Machine-learning estimates, not calculations

When C-type Pr2O3 (110) covered by Na2PtO2 (010) is calculated with ML-predicted r2SCAN+rVV10, the work of separation per unit area is 1.28 J m⁻².
When P63/mmc Sr(10-10) on Pm-3m TmAu(100) is calculated with ML-predicted r2SCAN+rVV10, the work of separation per unit area is 1.97 J m⁻².
When Hf3AlN (001) covered by FePt (001) is calculated with ML-predicted r2SCAN+rVV10, the work of separation per unit area is 4.22 J m⁻².
We ran ML-predicted r2SCAN+rVV10 on Hf3Te2 (001) covered by Al (100) and found that its work of separation per unit area is 0.39 J m⁻².
When HfSi (001) covered by ZrH2 (101) is calculated with ML-predicted r2SCAN+rVV10, the work of separation per unit area is 2.1 J m⁻².
We ran ML-predicted r2SCAN+rVV10 on wurtzite CuI (10-10) covered by YNi2 (100) (remark: this method failed a lab check: work of separation) and found that its work of separation per unit area is 1.82 J m⁻².
When NbSe2 (0001) covered by ZrW2 (110) is calculated with ML-predicted r2SCAN+rVV10, the work of separation per unit area is 2.57 J m⁻².
We ran ML-predicted r2SCAN+rVV10 on Nb3Si2 (110) covered by LaCd (110) and found that its work of separation per unit area is 3.06 J m⁻².
We ran ML-predicted r2SCAN+rVV10 on hexagonal NbN (10-12) covered by LaPd3 (111) and found that its work of separation per unit area is 3.06 J m⁻².
When Pnma BaI2(001) on R-3m Ba2PCl(0001) is calculated with ML-predicted r2SCAN+rVV10, the work of separation per unit area is 0.38 J m⁻².
When TiB (210) covered by ZrRu (110) is calculated with ML-predicted r2SCAN+rVV10, the work of separation per unit area is 3.91 J m⁻².
We ran ML-predicted r2SCAN+rVV10 on P63/mmc Zn(0001) on Pm-3m YbHg(100) and found that its work of separation per unit area is 2.04 J m⁻².
When Pnma IrGe(001) on Fd-3m LaNi2(111) is calculated with ML-predicted r2SCAN+rVV10, the work of separation per unit area is 3.16 J m⁻².
We ran ML-predicted r2SCAN+rVV10 on TiC (100) covered by PdSi (111) and found that its work of separation per unit area is 2.6 J m⁻².
We ran ML-predicted r2SCAN+rVV10 on ZnSiAs2 (110) covered by PtSn (10-10) (remark: this method failed a lab check: work of separation) and found that its work of separation per unit area is 1.56 J m⁻².
When SrCaSn (100) covered by NaRhO2 (0001) is calculated with ML-predicted r2SCAN+rVV10, the work of separation per unit area is 1.64 J m⁻².
We ran ML-predicted r2SCAN+rVV10 on K2MgH4 (001) covered by Ga2Te5 (101) and found that its work of separation per unit area is 0.32 J m⁻².
When the La (001)–WSi2 (110) (molybdenum disilicide structure) interface is calculated with ML-predicted r2SCAN+rVV10 (remark: this method has passed no lab check, and failed one on pairs that react), the interface separation energy is 2.71 J m⁻².
We ran ML-predicted r2SCAN+rVV10 on Cmcm YGe3(010) on I41/a SrMoO4(101) (remark: this method failed a lab check: work of separation) and found that its work of separation per unit area is 1.01 J m⁻².
We ran ML-predicted r2SCAN+rVV10 on P-43m Cu3TaS4(110) on P21/m Bi2In4S9(001) and found that its work of separation per unit area is 0.7 J m⁻².
We ran ML-predicted r2SCAN+rVV10 on Gd2BiO2 (103) covered by YbIn (100) and found that its work of separation per unit area is 1.36 J m⁻².
We ran ML-predicted r2SCAN+rVV10 on Li (110) covered by Mo3B2 (110) and found that its work of separation per unit area is 2.83 J m⁻².
When Pd4Se (100) covered by HfTe5 (021) is calculated with ML-predicted r2SCAN+rVV10, the work of separation per unit area is 1.89 J m⁻².
We ran ML-predicted r2SCAN+rVV10 on Pmn21 Cu2MgSiSe4(010) on Pmn21 Ag3AsS4(010) and found that its work of separation per unit area is 0.7 J m⁻².
We ran ML-predicted r2SCAN+rVV10 on Ag3Sn (100) covered by TiGe2 (010) and found that its work of separation per unit area is 1.8 J m⁻².
We ran ML-predicted r2SCAN+rVV10 on BeSe (110) covered by TbHg (110) (remark: this method failed a lab check: work of separation) and found that its work of separation per unit area is 1.34 J m⁻².
We ran ML-predicted r2SCAN+rVV10 on P63/mmc Sc2O2S(0001) on F-43m GaSb(110) and found that its work of separation per unit area is 0.24 J m⁻².
When P63/mmc Hf(10-11) on P-4m2 AlInP2(112) [zincblende (110)] is calculated with ML-predicted r2SCAN+rVV10 (remark: this method failed a lab check: work of separation), the work of separation per unit area is 2.65 J m⁻².
When Hf (10-10) covered by Ir3Si (001) is calculated with ML-predicted r2SCAN+rVV10, the work of separation per unit area is 5.88 J m⁻².
We ran ML-predicted r2SCAN+rVV10 on BAs (100) covered by In (110) (remark: this method failed a lab check: work of separation) and found that its work of separation per unit area is 1.86 J m⁻².
When the Ba (110)–HfO2 (−111) (baddeleyite structure) interface is calculated with ML-predicted r2SCAN+rVV10 (remark: this method failed a lab check: a work of adhesion's change between two substrates), the interface separation energy is 0.94 J m⁻².
We ran ML-predicted r2SCAN+rVV10 on AuI (001) covered by Cu (110) (remark: this method failed a lab check: work of separation) and found that its work of separation per unit area is 0.78 J m⁻².